# Learned estimates of DFT results

Ca3Li6In2 (Im-3m) | ML-r²SCAN | B/G 1.59
U2AuZn (P4/mmm) | ML-r²SCAN | speed of longitudinal sound waves 3.17 km/s
MgSb4O8 (Pc) | ML-r2SCAN+U | C11 107 GPa
La3Se4 (I4/mmm) | ML-r²SCAN | sound velocity v_T (shear mode) 2.25 km/s
LiTi2Ir3 (P4/mmm) | ML-r²SCAN | interband contribution to ε_2 at 0.75 eV 40.7
Sr2InAlSe5 (Cmc21), evaluated at temperature T = 300 K | ML-r2SCAN+rVV10 | heat-capacity-weighted anharmonic phonon linewidth as a percentage of frequency 3.67
Sc8RhPt3 (P63mc) | ML-r²SCAN | reflectance at a wavelength of 650 nm 50.8 %
film of pyrite-type CuS2 (110) on tetragonal SnO2 (100) | ML-r2SCAN+rVV10 with HSE06 band edges (remark: this method failed a lab check) | E_F − E_v at the interface 2.95 eV
LaRuSn5 (P4/mmm) | ML-r²SCAN | absorptance averaged over the solar spectrum in the opaque limit 41.0 %
Ag2AlBO4 (I-4) | ML-r²SCAN | predicted logarithmic volume derivative of the minimum direct bandgap -1.77 eV
K3Nb3O6(GaO3)2 (P31m) | ML-r²SCAN | integrated molar absorption coefficient of the strongest IR band 6184 km/mol
Ba2LaVO6 (Cmc21) | ML-r²SCAN | effective g_33 along the optimum direction 22 mV m/N
SrPt(AsO4)2 (P1) | ML-r2SCAN shifted to the HSE06 gap | η_max of an ideal 0.5 μm thick solar cell (direct transitions only) 0.6 %
Al3AsO3 (Cm) | ML-r2SCAN+rVV10 | sound velocity v_T (shear mode) 3.88 km/s
KNaMnS2 (Cccm) | ML-r2SCAN+U | zero-point vibrational energy 31.9 meV atom⁻¹
Li2Mn3P9O28 (P-1), evaluated at temperature T = 300 K | ML-r2SCAN+U | κ_L 1.53 W m-1 K-1